The P$_\text{Te}$ defect in monoclinic Ga$_2$TeS$_2$ [#9] (under the most favorable growth conditions for the defect) was studied in ML-r²SCAN+rVV10 with HSE06 band edges (remark: further charges may be stable), where its midgap formation energy equals 0.59 eV.

Within ML-r²SCAN+rVV10 with HSE06 band edges, a tetragonal LaCuOSe (102)/rhombohedral Ga$_2$O$_3$ (01$\bar{1}$2) stack is found to have a VBO (LaCuOSe relative to Ga$_2$O$_3$) of 3.01 eV.

Ta5Nb3N4 [Pm] was studied in ML-DFT (r2SCAN), where its bulk elastic modulus equals 283 GPa.

a hexagonal WSe$_2$ (0001)/orthorhombic TiP$_2$S$_6$ (100) stack was studied in ML-r²SCAN+rVV10 with HSE06 band edges, where its VBO (WSe$_2$ relative to TiP$_2$S$_6$) equals 1.79 eV.

The H$_\text{i}$ defect in monoclinic BaIn$_2$O$_4$ [#14] was studied in ML-hybrid DFT (HSE06) (remark: further charges may be stable), where its E(+1/0) - E$_{VBM}$ equals 2.69 eV.

Al2GaTc(311) [Fm-3m] was studied in ML-DFT (PBEsol), where its γ$_{surf}$ equals 1.13 J/m^2.

Within ML-DFT (r2SCAN), Ag2TcBr6 [P-31m] is found to have a static dielectric constant ε$_0$ of 9.2.

The S$_\text{As}$ defect in orthorhombic Sr$_3$As$_4$ [#43] was studied in ML-r²SCAN+rVV10 with HSE06 band edges (remark: further charges may be stable), where its E(+1/0) - E$_{VBM}$ equals 0.46 eV.

rhombohedral NaBaYB$_6$O$_{12}$ [#146] was studied in ML-DFT (r2SCAN), where its m$_h$* equals 6.8 m_e.

hexagonal Cs$_3$Fe$_2$F$_9$(0001) [#194] was studied in ML-r²SCAN+U, where its VBM depth below vacuum equals 6.90 eV.

cubic Cs$_2$CdMnI$_6$ [#225] was studied in ML-r²SCAN+U+rVV10, where its electron effective mass m* equals 0.230 m_e.

tetragonal Mn$_3$BeSi$_4$(103) [#123] was studied in ML-DFT (r2SCAN), where its γ$_{surf}$ equals 1.77 J/m^2.

the interface of β-Al$_{1.25}$In$_{0.5}$Ga$_{0.25}$O$_3$ with β-(Al$_x$Ga$_{1-x}$)$_2$O$_3$ (x = 0.25) on a (001) β-Al$_{0.75}$Ga$_{1.25}$O$_3$ substrate was studied in an ML model of a dielectric-dependent hybrid with spin–orbit coupling (remark: this method failed a lab check), where its CBO (β-Al$_{0.5}$Ga$_{1.5}$O$_3$ relative to β-Al$_{1.25}$In$_{0.5}$Ga$_{0.25}$O$_3$) equals 0.02 eV.

Within ML-r²SCAN with HSE06 band edges, F vacancy in BaGeF6 [R-3] (remark: further charges may be stable) is found to have an E(+1/0) - E$_{VBM}$ of 5.66 eV.

a hexagonal GaN (11$\bar{2}$0)/orthorhombic Gd$_3$NbO$_7$ (010) stack was studied in ML-r²SCAN+rVV10 with HSE06 band edges (remark: 4f levels left out), where its VBO (GaN relative to Gd$_3$NbO$_7$) equals 0.03 eV.

Within ML-DFT (PBEsol), YFeGe2 [P21/m] is found to have a room-temperature resistivity of 57 μΩ cm.